Crystal & Space group & Method & Plasma frequency [eV] \\
\hline
Zn2In3Te3Pd10Se2 & P4/mmm & ML-r2SCAN meta-GGA & 3.50 \\